Machine-learning estimates, not calculations

tetragonal NbP(001)/cubic NiMnSb(100)
functional: ML-estimated r2SCAN+rVV10
work of separation: 3.74 J m⁻²

anatase-type TiO₂(001) with an Au(111) overlayer
functional: ML-estimated r2SCAN+rVV10
remark: this method failed a lab check: a work of adhesion's change between two substrates
work of separation: 0.64 J m⁻²

CsCl-type NdCd(100)/NaTl-type LiGa(111)
functional: ML-estimated r2SCAN+rVV10
work of separation: 1.65 J m⁻²

rhombohedral Ba₂NF(0001)/cubic InP(111)B
functional: ML-estimated r2SCAN+rVV10
work of separation: 0.71 J m⁻²

tetragonal SrGa₄(101)/hexagonal Mo₂GaC(0001)
functional: ML-estimated r2SCAN+rVV10
work of separation: 3.67 J m⁻²

cubic HfB₁₂(100)/hexagonal ZrNi₃(101̄0)
functional: ML-estimated r2SCAN+rVV10
work of separation: 4.75 J m⁻²

P213 ZrOS(110) on Fd-3m Co3O4(110)
functional: ML-estimated r2SCAN+rVV10
work of separation: 1.92 J m⁻²

Hf(0001) on PtSi(210) (MnP structure)
functional: ML-estimated r2SCAN+rVV10
remark: this method has passed no lab check, and failed one on pairs that react
work of separation: 4.13 J m⁻²

P6/mmm YSi2(10-10) on C2 Ni5Ge3(100)
functional: ML-estimated r2SCAN+rVV10
work of separation: 3.36 J m⁻²

L12 ThRh₃(110)/monoclinic MgV₂O₆(001)
functional: ML-estimated r2SCAN+rVV10
remark: this method failed a lab check: work of separation
work of separation: 1.83 J m⁻²

hexagonal Li₃As(101̄0)/rhombohedral Fe₂O₃(0001)
functional: ML-estimated r2SCAN+rVV10
work of separation: 2.17 J m⁻²

P63/mmc Os(10-10) on I4/mmm In(101)
functional: ML-estimated r2SCAN+rVV10
work of separation: 3.09 J m⁻²

orthorhombic Ru₂Si(010)/cubic Y₂O₃(110)
functional: ML-estimated r2SCAN+rVV10
remark: this method failed a lab check: work of separation
work of separation: 1.48 J m⁻²

trigonal Sc₂C(0001)/Chevrel-phase Mo₃Te₄(101̄1)
functional: ML-estimated r2SCAN+rVV10
work of separation: 2.22 J m⁻²

tetragonal ZrH₂(101)/oP₁₀-CrB₄(100)
functional: ML-estimated r2SCAN+rVV10
work of separation: 4.21 J m⁻²

monoclinic Pt₆Si₅(001)/hexagonal Ti₂GaC(101̄0)
functional: ML-estimated r2SCAN+rVV10
work of separation: 2.33 J m⁻²

A15 Nb₃Au(110)/CrB-type TaB(001)
functional: ML-estimated r2SCAN+rVV10
work of separation: 5.05 J m⁻²

hexagonal Re(0001)/tetragonal NbTe₄(111)
functional: ML-estimated r2SCAN+rVV10
work of separation: 2.34 J m⁻²

hexagonal NbSe₂(0001)/cubic PtSn₂(110)
functional: ML-estimated r2SCAN+rVV10
work of separation: 0.67 J m⁻²

CaTiO₃(100) with an Au(001) overlayer
functional: ML-estimated r2SCAN+rVV10
remark: this method failed a lab check: a work of adhesion's change between two substrates
work of separation: 0.77 J m⁻²

cubic Laves phase PrPt₂(111)/hexagonal NbSe₂(0001)
functional: ML-estimated r2SCAN+rVV10
work of separation: 1.78 J m⁻²

hexagonal MgB₂(0001)/hexagonal Hf₅Si₃(101̄0)
functional: ML-estimated r2SCAN+rVV10
work of separation: 5.29 J m⁻²

Pd₂Si(112̄1) with a Mo(110) overlayer
functional: ML-estimated r2SCAN+rVV10
remark: this method has passed no lab check, and failed one on pairs that react
work of separation: 3.97 J m⁻²

orthorhombic Cs₂P₃(001)/tetragonal Ag₂BaGeS₄(001)
functional: ML-estimated r2SCAN+rVV10
work of separation: 0.36 J m⁻²